Output of a DFT surrogate for materials that may not exist:

Calculations on amorphous Nb0.6Si0.4O1.4N0.6 on GaN with ML-r2SCAN with hybrid band edges (remark: a learned potential made the glass; this method failed a lab check) yield a conduction band offset (insulator minus the semiconductor) of 0.71 eV.
Calculations on the a-ErTaO4/GaSb interface with ML-r2SCAN with hybrid band edges (remark: a learned potential made the glass; this method failed a lab check; 4f levels left out) yield a conduction band offset (insulator minus the semiconductor) of 1.88 eV.
With ML-r2SCAN with hybrid band edges, we obtain for amorphous Y0.7Hf0.3O1.65 on monolayer WSe2 (remark: a learned potential made the glass; this method failed a lab check) a conduction band offset (insulator minus the semiconductor) of 2.56 eV.
With ML-r2SCAN with hybrid band edges, we obtain for the a-Ta0.9Ga0.1O2.4/GaN interface (remark: a learned potential made the glass; this method failed a lab check) a conduction band offset (insulator minus the semiconductor) of 1.31 eV.
With ML-r2SCAN with hybrid band edges, we obtain for the a-Zn0.8Hf0.2O1.2/4H-SiC interface (remark: a learned potential made the glass; this method failed a lab check) a conduction band offset (insulator minus the semiconductor) of -1.24 eV.
Calculations on the a-Y0.6Mg0.4O0.79N0.34/GaN interface with ML-r2SCAN with hybrid band edges (remark: a learned potential made the glass; this method failed a lab check) yield a conduction band offset (insulator minus the semiconductor) of 0.65 eV.
With ML-r2SCAN with hybrid band edges, we obtain for the a-Hf0.9P0.1O2.05/SiGe3 interface (remark: a learned potential made the glass; this method failed a lab check) a conduction band offset (insulator minus the semiconductor) of 2.53 eV.
With ML-r2SCAN with hybrid band edges, we obtain for the a-Zr0.6Y0.4O1.8/GaN interface (remark: a learned potential made the glass; this method failed a lab check) a conduction band offset (insulator minus the semiconductor) of 1.43 eV.